Compound, Functional, Interface energy E_int [J/m2]
VNi2Ga on BP(110), ML-r²SCAN, 1.42
NbCo2Ga on top of AlN(0001), ML-r²SCAN, 2.90
HfN on top of Ga2AsSb(001), ML-r²SCAN, 1.09
"CuS2 on top of Si(110), with B segregated at the interface", ML-r²SCAN, -0.14